hexagonal titanium vanadium nitride Ti3V2N6 (P6_3/mmc, hexagonal)
functional: ML-DFT-r2SCAN
negative ratio of transverse to axial strain: 0.228

monoclinic neodymium hafnium germanide NdHfGe2 (P2_1/m, monoclinic)
functional: ML-DFT-r2SCAN
negative ratio of transverse to axial strain: 0.260

tetragonal CaNi4Au8 intermetallic (I4/mmm, tetragonal)
functional: ML-DFT-r2SCAN
negative ratio of transverse to axial strain: 0.371

monoclinic Sr2Cu(SbO4)2 (C2/m, monoclinic)
functional: ML-DFT-r2SCAN
negative ratio of transverse to axial strain: 0.329

NbPd2GeN (P4/mmm)
functional: ML-DFT-r2SCAN
negative ratio of transverse to axial strain: 0.373

Zr6IrAg (Amm2)
functional: ML-DFT-r2SCAN
negative ratio of transverse to axial strain: 0.356

monoclinic Zr2SiGeRu (Pm, monoclinic)
functional: ML-DFT-r2SCAN
negative ratio of transverse to axial strain: 0.275

cubic sodium yttrium calcium nitride Na14Y14CaN6 (Fm-3m, cubic)
functional: ML-DFT-r2SCAN
negative ratio of transverse to axial strain: 0.264

orthorhombic Sr3TiGa2Cu3Ni2 (Amm2, orthorhombic)
functional: ML-DFT-r2SCAN
negative ratio of transverse to axial strain: 0.298

hexagonal Tm6Zr5Rh3W12 intermetallic (P6_3/mmc, hexagonal)
functional: ML-DFT-r2SCAN
negative ratio of transverse to axial strain: 0.327

orthorhombic potassium lithium hafnium sulfide KLiHfS3 (Cmcm, orthorhombic)
functional: ML-DFT-r2SCAN
negative ratio of transverse to axial strain: 0.234

tetragonal scandium chromium palladium silicide Sc2Cr3PdSi4 (P-4m2, tetragonal)
functional: ML-DFT-r2SCAN
negative ratio of transverse to axial strain: 0.248

Ca13MgGa3Rh3O23 (P3m1)
functional: ML-DFT-r2SCAN
negative ratio of transverse to axial strain: 0.289

monoclinic C16H24Cl4CuAs2 (C2, monoclinic)
functional: ML-r2SCAN+rVV10
negative ratio of transverse to axial strain: 0.320

monoclinic W2Nb7 intermetallic (C2/m, monoclinic)
functional: ML-DFT-r2SCAN
negative ratio of transverse to axial strain: 0.411

ScIrGa2 (Cmcm)
functional: ML-DFT-r2SCAN
negative ratio of transverse to axial strain: 0.379

trigonal ZrNb3Ge2P2 (P3m1, trigonal)
functional: ML-DFT-r2SCAN
negative ratio of transverse to axial strain: 0.261

monoclinic barium strontium gallium arsenide BaSr2Ga2As4 (C2/m, monoclinic)
functional: ML-r2SCAN+rVV10
negative ratio of transverse to axial strain: 0.269

monoclinic vanadium selenide V7Se12 (C2/m, monoclinic)
functional: ML-r2SCAN+rVV10
negative ratio of transverse to axial strain: 0.244

tetragonal ScRuZn5 intermetallic (P4/mmm, tetragonal)
functional: ML-DFT-r2SCAN
negative ratio of transverse to axial strain: 0.320

cubic titanium cobalt palladium germanide TiCoPdGe (F-43m, cubic)
functional: ML-DFT-r2SCAN
negative ratio of transverse to axial strain: 0.391

Ni2As8Rh3Au7 (R-3m)
functional: ML-DFT-r2SCAN
negative ratio of transverse to axial strain: 0.396

triclinic Y3CoZn intermetallic (P-1, triclinic)
functional: ML-DFT-r2SCAN
negative ratio of transverse to axial strain: 0.343

rhombohedral ZrGe4Mo2Ir3Au2 (R3, rhombohedral)
functional: ML-DFT-r2SCAN
negative ratio of transverse to axial strain: 0.348

Ru3Tl2 (P63/mmc)
functional: ML-DFT-r2SCAN
negative ratio of transverse to axial strain: 0.359

CeGaSn (Pnma)
functional: ML-DFT-r2SCAN
negative ratio of transverse to axial strain: 0.253

trigonal strontium gallium hafnium oxide Sr3Ga2HfO9 (P-3m1, trigonal)
functional: ML-DFT-r2SCAN
negative ratio of transverse to axial strain: 0.295

C8H20Br4N2Pb (P21/c)
functional: ML-r2SCAN+rVV10
negative ratio of transverse to axial strain: 0.332

SrMg2Al2 (P4/nmm)
functional: ML-DFT-r2SCAN
negative ratio of transverse to axial strain: 0.252

tetragonal gadolinium tungsten oxide Gd2W2O7 (I4_1/a, tetragonal)
functional: ML-r2SCAN+U
negative ratio of transverse to axial strain: 0.307

monoclinic Ca8B4Rh2O17 (C2/m, monoclinic)
functional: ML-DFT-r2SCAN
negative ratio of transverse to axial strain: 0.297

tetragonal Sc4In6Sn3Mo2W2 (P-4m2, tetragonal)
functional: ML-DFT-r2SCAN
negative ratio of transverse to axial strain: 0.288